Estimated by a model fitted to DFT

4H-SiC, Be_Si-Cl_i pair
functional: ML-estimated HSE06
binding energy (positive if they attract) (Be_Si(-1) + Cl_i(+1) → Be_Si–Cl_i(0)): 2.26 eV

monoclinic Ga2O3, nearest-neighbour configuration of Hf on the Ga sublattice and the Na-on-Ga substitution
functional: estimated HSE06
binding energy (positive if they attract) (Hf_Ga(+1) + Na_Ga(-2) → Hf_Ga–Na_Ga(-1)): 1.02 eV

monoclinic HfO2, Sn on the Hf sublattice with the I-on-O substitution as its nearest neighbour
functional: ML-HSE06
binding energy with pair and constituents neutral: 1.26 eV

α-Al2O3 in R-3c, nearest-neighbor pair of a N_i interstitial and a Sc atom occupying an Al site
functional: ML-predicted HSE06
binding energy (positive if they attract) (Sc_Al(0) + N_i(0) → Sc_Al–N_i(0)): 0.4 eV

wurtzite GaN, La substituting for Ga and As occupying one Ga site side by side
functional: ML-estimated HSE06
binding energy for all-neutral constituents: 0.47 eV